Machine-learning estimates, not calculations

At the ML-estimated r2SCAN+rVV10 level, a cubic AgBr(100)/c-BN(100) junction shows an interfacial work of separation of 0.7 J/m2. At the ML-estimated r2SCAN+rVV10 level, a cubic FeNi3(110)/cubic C(110) junction (remark: this method failed a lab check: work of separation) shows an interfacial work of separation of 4.6 J/m2. At the ML-estimated r2SCAN+rVV10 level, Fm-3m Rh(100) on R-3 BaSnF6(11-20) (remark: this method failed a lab check: work of separation) shows an interfacial work of separation of 0.5 J/m2. At the ML-estimated r2SCAN+rVV10 level, a trigonal AgScSe2(0001)/cubic BP(111)B junction shows an interfacial work of separation of 1.2 J/m2. At the ML-estimated r2SCAN+rVV10 level, Fe(110) on SnO2-ended BaSnO3(001) (cubic perovskite structure) (remark: this method failed a lab check: a work of adhesion's change between two substrates) shows an interfacial work of separation of 2.4 J/m2. According to ML-estimated r2SCAN+rVV10, Fm-3m Al(110) on Pnma SrCaSi(100) (remark: this method failed a lab check: work of separation) has an interfacial work of separation of 1.3 J/m2. At the ML-estimated r2SCAN+rVV10 level, a trigonal SiTe2(10-10)/cubic PbTe(100) junction (remark: this method failed a lab check: work of separation) shows an interfacial work of separation of 0.3 J/m2. According to ML-estimated r2SCAN+rVV10, I4/mmm Ba4As2O(110) on Pnma BiF3(100) has an interfacial work of separation of 1.3 J/m2.